Surrogate-model predictions

Formula	Functional	Remark	W_sep [J m⁻²]
Rh2P (110) with a ZrGe (001) overlayer	ML-estimated r²SCAN+rVV10	-	2.9
GaAs (110) with a MoP (0001) overlayer	ML-estimated r²SCAN+rVV10	this method failed a lab check: work of separation	3.3
MoSi2 (110) with a FeSn (0001) overlayer	ML-estimated r²SCAN+rVV10	-	3.8
Ag (100) with a TaN (11-20) (P-6m2) overlayer	ML-estimated r²SCAN+rVV10	-	2.5
BaPd (010) with a SrRuO3 (010) overlayer	ML-estimated r²SCAN+rVV10	-	2.6
CaO (110) covered by La (001)	ML-estimated r²SCAN+rVV10	this method failed a lab check: a work of adhesion's change between two substrates	1.6
Pnma Pt3Ge2(001) on P6/mmm LaCu2(10-10)	ML-estimated r²SCAN+rVV10	-	2.7
YVO4 (110) covered by In (101)	ML-estimated r²SCAN+rVV10	this method failed a lab check: a work of adhesion's change between two substrates	0.4
SrMg2As2 (0001) with a CoSn (0001) overlayer	ML-estimated r²SCAN+rVV10	this method failed a lab check: work of separation	1.4
Ta3AlC2 (0001) with an Er (0001) overlayer	ML-estimated r²SCAN+rVV10	-	3.8
Fe (111) with a Pt (110) overlayer	ML-estimated r²SCAN+rVV10	-	5
CaCd2P2 (0001) with a CsO (010) overlayer	ML-estimated r²SCAN+rVV10	-	0.6
Ccce AuSn4(001) on P42/mnm SnO2(101)	ML-estimated r²SCAN+rVV10	this method failed a lab check: work of separation	1.1
NbFeSb (100) with a WO3 (001) overlayer	ML-estimated r²SCAN+rVV10	-	1.3
rhombohedral CuAlO2 (01-12) with a BaPbO3 (001) overlayer	ML-estimated r²SCAN+rVV10	-	1.6
ZrSi (001) with a NbO (110) overlayer	ML-estimated r²SCAN+rVV10	-	2.1